{"formula": "cadmium in copper at 450 K", "xc": "ML-r2SCAN", "grain boundary segregation free energy [eV]": -0.5}
{"formula": "Na3SrTaO5", "sg": "P-1, No. 2", "xc": "ML-HSE06", "ΔH_f [eV atom⁻¹]": -2.4}
{"formula": "Ca4Ag2O7", "sg": "P21/c, No. 14", "xc": "ML-r²SCAN+U", "estimated band-gap energy [eV]": 1.3}
{"formula": "Ba3SiO5", "sg": "I4/mcm, No. 140", "case": "carbon atom occupying an oxygen lattice site (CO)", "xc": "ML-HSE06", "remark": "further charges may be stable", "(1+/0) charge transition level above the VBM [eV]": 1.4}
{"formula": "Ca3Sn3Ge2", "sg": "Pnma, No. 62", "xc": "ML-r2SCAN", "ΔH_f [eV atom⁻¹]": -0.5}
{"formula": "Sc3In3Te4Br4", "sg": "R3m, No. 160", "xc": "ML-HSE06", "estimated band-gap energy [eV]": 0.8}
{"formula": "Ag", "case": "dilute limit of Fe doping", "xc": "ML-r2SCAN", "enthalpy of solution from the pure element [eV]": 1.2}
{"formula": "P-3m1 La2O2S(01-11) on P63mc GaN(10-10)", "xc": "ML-r²SCAN+rVV10", "remark": "this method failed a lab check", "work of interfacial separation [J/m2]": 1.2}
{"formula": "D-type Er2Si2O7", "case": "nitrogen atom occupying an oxygen lattice site (NO), in the growth that favours it most", "xc": "ML-r²SCAN with HSE06 band edges", "remark": "further charges may be stable", "defect formation energy with E_F halfway between the VBM and CBM [eV]": 1.6}
{"formula": "Pd3Ga", "sg": "Pm-3m", "xc": "ML-r²SCAN+rVV10", "bulk modulus B [GPa]": 184}
{"formula": "single-layer bismuth oxybromide supported on dicalcium nitride", "xc": "ML-r²SCAN+rVV10", "rigid work of separation [J/m2]": 1.6}
{"formula": "Na3Cd2SbO6", "sg": "C2/c", "xc": "ML-r2SCAN", "G-modulus [GPa]": 49}